Surrogate-model predictions

According to ML-HSE06, the Zn_Y-O_i pair in cubic Y2O3 (space group Ia-3) has a binding energy of the pair in charge state +2 of 1 eV. According to surrogate HSE06, Mg replacing a Ga atom next to Si at an O site in β-Ga2O3 has a stabilization energy of the pair in Mg_Ga(0) + Si_O(+5) → Mg_Ga–Si_O(+5) of 3.52 eV. According to ML-estimated HSE06, N at an O site next to a Fe atom at an interstitial site in polar orthorhombic HfO2 has a binding energy (positive if they attract) (N_O(+4) + Fe_i(+3) → N_O–Fe_i(+7)) of -1.34 eV. At the estimated HSE06 level, substitutional P on the Si site and substitutional Be on the Si site on neighbouring sites in zinc-blende SiC shows a stabilization energy of the pair in Be_Si(-2) + P_Si(+1) → Be_Si–P_Si(-1) of 0.97 eV. At the estimated HSE06 level, an iron atom occupying an aluminum site next to substitutional zinc on the aluminum sublattice in α-Al2O3 shows a binding energy (positive if they attract) (Fe_Al(0) + Zn_Al(-1) → Fe_Al–Zn_Al(-1)) of 0.13 eV. At the estimated HSE06 level, a nearest-neighbor pair of Ti substituting for In and B at an In site in zinc-blende InP shows a charge-conserving binding energy for B_In(0) + Ti_In(+1) → B_In–Ti_In(+1) of -0.04 eV. According to surrogate HSE06, C on Al's site next to Re on Al's site in zinc-blende AlAs has an energy released by the reaction C_Al(0) + Re_Al(0) → C_Al–Re_Al(0) of 0.51 eV. According to surrogate HSE06, a complex of an oxygen vacancy and interstitial titanium in anatase TiO2 has a reaction energy gain for v_O(+2) + Ti_i(+2) + 2 e⁻ → v_O–Ti_i(+2) of 0.08 eV.